Formula; Symmetry; Functional; Remark; Result
BiO(PO4); No. 19; ML-DFT-r2SCAN; -; energy of formation -1.59 eV per atom
a-B2O3-Y2O3 (molar ratio 76:24); -; ML-r2SCAN with HSE06's shift; "a learned potential made the glass; this method failed a lab check"; predicted Tauc gap 6.82 eV
LaInO3/KTaO3 heterojunction, coherently strained to (001)-oriented LaScO3; -; an ML model of a dielectric-dependent hybrid+SOC; this method failed a lab check; electron barrier from the first layer into the second -1.37 eV
CaY2Al8Ag2Pd2; No. 63; ML-DFT-r2SCAN; -; plasma frequency 3.67 eV
hexagonal NbN (10-11)/CdGeAs2 (110) Schottky contact; -; ML-r2SCAN+rVV10 with HSE06 band edges; this method failed a lab check; electron barrier 0.04 eV
a-SnO2–Ga2O3–ZnO–Al2O3 (51.8 mol% SnO2, 14.5 mol% Ga2O3, 27.7 mol% ZnO, 6 mol% Al2O3); -; ML-r2SCAN+rVV10; a learned potential made the glass; formation energy -1.92 eV/atom
BaCrAsO6; No. 149; ML-r2SCAN+U; -; bulk modulus 110 GPa
β-Al0.5Ga1.5O3/β-Al0.5In0.25Ga1.25O3 heterojunction, coherently strained to (010)-oriented β-Ga2O3; -; an ML model of a dielectric-dependent hybrid+SOC; this method failed a lab check; hole barrier from the first layer into the second -0.03 eV